At the ML-HSE level, the point defect V<sub>H</sub> in monoclinic H24 K8 Mg7 Sr1 (Cc, no. 9) (remark: further charges may be stable) shows a (0/-1) defect level above the top of the valence band of 3.89 eV.
According to ML-r²SCAN+rVV10 with HSE06 band edges, the point defect V<sub>Br</sub> in cubic Br6 Cs2 Er1 Na1 (Fm-3m, no. 225) (remark: further charges may be stable; 4f levels left out) has a (0/-1) defect level above the top of the valence band of 5.02 eV.